- BaSnO3/Ba0.5Sr0.5Zr0.5Sn0.5O3 on BaSnO3(001): an ML model of a dielectric-dependent hybrid with spin–orbit coupling (remark: this method failed a lab check) valence band offset ΔEv (positive if lower in the second layer) 0.04 eV
- TiV on amorphous ZrO2 with 2 O/nm² between them: ML-DFT-r2SCAN (remark: a learned potential made the glass; this method failed a lab check) effective workfunction Φ_eff 3.68 eV
- La3Al12Cr4Ga9Ge8 [P-62m]: ML-DFT-r2SCAN predicted E_gap 0.00 eV
- Cs2KUSe4 [P2/m]: ML-GW (G0W0@r²SCAN) predicted E_gap 1.94 eV
- ω-hafnium, dilute Ge impurity: ML-DFT-r2SCAN enthalpy of solution from the pure element -0.61 eV
- calcium metasilicate [C2/c], point defect V_{O}: ML-DFT-HSE06 (remark: further charges may be stable) transition level ε(+/0) measured from the VBM 2.99 eV
- K2N2Cl [C2/m], (10-1) surface: ML-r²SCAN+rVV10 γ_surf 0.26 J m-2
- Li2Se (111) on a cubic HfO2 (110) substrate: ML-r²SCAN+rVV10 with HSE06 band edges valence band offset ΔEv (positive if lower in the substrate) 1.49 eV